Estimated by a model fitted to DFT

## LiH(100) (Fm$\bar{3}$m) covered by Li$_{2}$S(111) (Fm$\bar{3}$m)
ML-predicted r2SCAN+rVV10 results
work of separation per unit area: 0.32 J/m^2

## InAs(100) (F$\bar{4}$3m) covered by LaS(100) (Fm$\bar{3}$m)
ML-predicted r2SCAN+rVV10 results
remark: this method failed a lab check: work of separation
work of separation per unit area: 1.51 J/m^2

## BaSnO$_{3}$(100) (Pm$\bar{3}$m) covered by PaAs(100) (Fm$\bar{3}$m)
ML-predicted r2SCAN+rVV10 results
remark: this method failed a lab check: work of separation
work of separation per unit area: 2.57 J/m^2

## CdF$_{2}$(110) (Fm$\bar{3}$m) covered by Hf$_{5}$Te$_{4}$(100) (I4/m)
ML-predicted r2SCAN+rVV10 results
remark: this method failed a lab check: work of separation
work of separation per unit area: 1.05 J/m^2

## P6/mmm TaB2(0001) on P6/mmm YSi2(10-11)
ML-predicted r2SCAN+rVV10 results
work of separation per unit area: 3.94 J/m^2

## CaF$_{2}$(111) (Fm$\bar{3}$m) covered by Ca(100) (Fm$\bar{3}$m)
ML-predicted r2SCAN+rVV10 results
remark: this method failed a lab check: work of separation
work of separation per unit area: 0.57 J/m^2

## Fm-3m Th(100) on P63/mmc Ru(0001)
ML-predicted r2SCAN+rVV10 results
work of separation per unit area: 4.04 J/m^2

## Pm-3m PdCu3(100) on P4/nmm LaOF(001)
ML-predicted r2SCAN+rVV10 results
remark: this method failed a lab check: work of separation
work of separation per unit area: 0.79 J/m^2

## LiGa(111) (Fd$\bar{3}$m) covered by Ag(111) (Fm$\bar{3}$m)
ML-predicted r2SCAN+rVV10 results
work of separation per unit area: 1.26 J/m^2

## KAuO$_{2}$(010) (Pmmm) covered by ZnSe(110) (F$\bar{4}$3m)
ML-predicted r2SCAN+rVV10 results
work of separation per unit area: 0.32 J/m^2

## PtS$_{2}$(0001) (P$\bar{3}$m1) covered by ThN(100) (Fm$\bar{3}$m)
ML-predicted r2SCAN+rVV10 results
remark: this method failed a lab check: work of separation
work of separation per unit area: 1.92 J/m^2

## KBiS$_{2}$(11$\bar{2}$0) (R$\bar{3}$m) covered by MoO$_{2}$(100) (P2$_{1}$/c)
ML-predicted r2SCAN+rVV10 results
remark: this method failed a lab check: work of separation
work of separation per unit area: 0.65 J/m^2

## Ti(0001) on ZrN(001) (rock salt structure)
ML-predicted r2SCAN+rVV10 results
remark: this method has passed no lab check, and failed one on pairs that react
interface separation energy: 3.43 J/m^2

## P63/m Ti3Se4(10-10) on Fm-3m AgBr(110)
ML-predicted r2SCAN+rVV10 results
remark: this method failed a lab check: work of separation
work of separation per unit area: 1.07 J/m^2

## BaMg$_{2}$P$_{2}$(0001) (P$\bar{3}$m1) covered by Cu$_{2}$HgGeS$_{4}$(110) (I$\bar{4}$2m)
ML-predicted r2SCAN+rVV10 results
work of separation per unit area: 0.93 J/m^2

## CaIn$_{2}$P$_{2}$(0001) (P6$_{3}$/mmc) covered by K$_{2}$S$_{3}$(110) (Cmc2$_{1}$)
ML-predicted r2SCAN+rVV10 results
work of separation per unit area: 0.7 J/m^2

## Co(110) (Fm$\bar{3}$m) covered by Na(111) (Im$\bar{3}$m)
ML-predicted r2SCAN+rVV10 results
work of separation per unit area: 1.48 J/m^2

## Pm-3m NdCd(100) on I-42d CuGaS2(110)
ML-predicted r2SCAN+rVV10 results
remark: this method failed a lab check: work of separation
work of separation per unit area: 2.2 J/m^2

## ZnSiO$_{3}$(100) (C2/c) covered by CuAu(110) (P4/mmm)
ML-predicted r2SCAN+rVV10 results
remark: this method failed a lab check: work of separation
work of separation per unit area: 1.21 J/m^2

## LaPd$_{3}$(110) (Pm$\bar{3}$m) covered by Sn(100) (I4$_{1}$/amd)
ML-predicted r2SCAN+rVV10 results
work of separation per unit area: 2.57 J/m^2

## BiOCl(001) (P4/nmm) covered by SiO$_{2}$(001) (P4$_{3}$2$_{1}$2)
ML-predicted r2SCAN+rVV10 results
work of separation per unit area: 1.05 J/m^2

## Ba$_{3}$W$_{2}$O$_{9}$(01$\bar{1}$2) (R$\bar{3}$c) covered by ScNbO$_{4}$(110) (P2/c)
ML-predicted r2SCAN+rVV10 results
work of separation per unit area: 0.84 J/m^2

## Ti$_{3}$AlN(110) (Pm$\bar{3}$m) covered by Fe(110) (Im$\bar{3}$m)
ML-predicted r2SCAN+rVV10 results
work of separation per unit area: 4.65 J/m^2

## Cd(0001) on Sr-ended SrZrO3(010) (orthorhombic perovskite structure)
ML-predicted r2SCAN+rVV10 results
remark: this method failed a lab check: a work of adhesion's change between two substrates
interface separation energy: 0.71 J/m^2

## NbO(100) (Pm$\bar{3}$m) covered by LuPd(111) (Pm$\bar{3}$m)
ML-predicted r2SCAN+rVV10 results
work of separation per unit area: 3 J/m^2

## Na$_{2}$PtO$_{2}$(010) (Immm) covered by Zr$_{3}$AlN(001) (Cmcm)
ML-predicted r2SCAN+rVV10 results
remark: this method failed a lab check: work of separation
work of separation per unit area: 1.74 J/m^2

## CuPd(110) on VC(110) (rock salt structure)
ML-predicted r2SCAN+rVV10 results
remark: this method has passed no lab check, and failed one on pairs that react
interface separation energy: 3.91 J/m^2

## RbHoSe$_{2}$(10$\bar{1}$4) (R$\bar{3}$m) covered by SiC$_{2}$N$_{4}$(111) (Pn$\bar{3}$m)
ML-predicted r2SCAN+rVV10 results
work of separation per unit area: 0.78 J/m^2

## LuS(100) (Fm$\bar{3}$m) covered by WC(11$\bar{2}$0) (P$\bar{6}$m2)
ML-predicted r2SCAN+rVV10 results
work of separation per unit area: 2.44 J/m^2

## Ga(100) (Cmce) covered by InTe(100) (Fm$\bar{3}$m)
ML-predicted r2SCAN+rVV10 results
work of separation per unit area: 0.8 J/m^2

## Ir(001) on Ru-terminated RuSi(111) (caesium chloride structure)
ML-predicted r2SCAN+rVV10 results
remark: this method has passed no lab check, and failed one on pairs that react
interface separation energy: 4.42 J/m^2

## ZrSe$_{3}$(001) (P2$_{1}$/m) covered by Ti$_{2}$GaC(0001) (P6$_{3}$/mmc)
ML-predicted r2SCAN+rVV10 results
remark: this method failed a lab check: work of separation
work of separation per unit area: 3.32 J/m^2